Estimates, from a fitted model

Columns: ML-estimated fundamental gap [eV]; ML-estimated thermal conductivity [W/(m K)]; ML-estimated modulus of rigidity [gigapascals]; ML-estimated formation enthalpy [eV/atom]; ML-estimated Young's modulus [GPa]
La$_{0.4}$Y$_{1.6}$Se$_3$: 1.59, 1.2, 29.3, -2.2, 75
La$_2$SnS$_5$: 1.50, 1.3, 34.6, -1.8, 90
potassium tin mercury telluride (K2SnHgTe4): 1.11, 0.53, 9.1, -0.63, 23
PdSeO: 1.08, 8, 23.0, -0.46, 59
LiAg$_3$Si$_2$O$_6$: 3.09, 1.1, 26.1, -1.9, 70
BaGa2Si0.92Sn0.08S6: 3.58, 0.9, 22.8, -1.3, 60
AgLaSnS$_4$: 1.94, 0.79, 24.2, -1.2, 63
Mg$_2$CdAs$_2$: 1.09, 2.0, 28.3, -0.56, 71